All values below are estimates from a machine-learned model of what the named method would give, not calculations or measurements. Some random noise has been added.

Within estimated r2SCAN, the interfacial dopant segregation energy for a substitutional Bi atom located at the Ge(110)/Rh boundary (remark: an idealized interface) comes to -1.7 eV.
Density functional theory with estimated r2SCAN puts the energy of segregation (dopant at the optimal interface site minus dopant in the semiconductor) for In occupying one Ge site at an interface site in the Ni2Si/Ge(111) stack (remark: an idealized interface) at -1.1 eV.
The estimated r2SCAN number for the segregation energy (minimum dopant energy over interface sites minus its energy within the semiconductor) of an extra Ti atom between lattice sites located at the Ge(001)/Pt3Si boundary (remark: an idealized interface) is -2.3 eV.
Going by estimated r2SCAN, the interfacial segregation energy for an interstitial Cl atom at the interface of Mo3Ge on Si(110) (remark: an idealized interface) should be -1.5 eV.
Within estimated r2SCAN, the dopant segregation energy (positive if the dopant prefers the semiconductor interior to every interface site) for an extra F atom between lattice sites at the interface of Mo3Ge (A15) on Si(001) (remark: an idealized interface) comes to -1.5 eV.
Note that the estimated r2SCAN bulk-to-interface transfer energy (dopant energy at the best interface site minus that in the semiconductor) for the Gd5Si3 (relaxed from COD 1533596)/Si(111) interface with an extra Ta atom between lattice sites (remark: an idealized interface) is -2.0 eV.
Going by estimated r2SCAN, the dopant segregation energy (best interface site relative to the semiconductor interior, negative if the interface is preferred) for an interstitial C atom at the interface of Ge(001) with an overlayer of Li (remark: an idealized interface) should be -3.03 eV.
Estimated r2SCAN segregation energy per atom (most stable interface position minus a position inside the semiconductor) for N at a site normally held by Ge at an interface site in the amorphous AlLaO3/Ge(001) stack (remark: an idealized interface; a learned potential made the glass): -0.7 eV.
The dopant segregation energy for SrGe on Si(110) with a substitutional S atom at the interface (remark: an idealized interface), according to estimated r2SCAN, is -3.4 eV.
The minimum segregation energy (interface minus semiconductor interior, at the most favourable site) obtained with estimated r2SCAN for substitutional Bi on the Si site at the interface of Cr (bcc) on Si(001) (remark: an idealized interface) is -0.69 eV.
System: O at an interstitial site sitting between the PdGe film and the Si(001) surface (remark: an idealized interface); functional: estimated r2SCAN; bulk-to-interface segregation energy: about -0.10 eV.
What does estimated r2SCAN give for the segregation energy of the Mg-on-Si substitution at the Si(110) face beneath a layer of BaGe6 (relaxed from COD 4341768) (remark: an idealized interface)? -2.6 eV.
Within the estimated r2SCAN approximation, the segregation energy for the Ru interstitial at the interface that Ge(001) forms with WSi2 (MoSi2 type) (remark: an idealized interface) takes the value -2.5 eV.
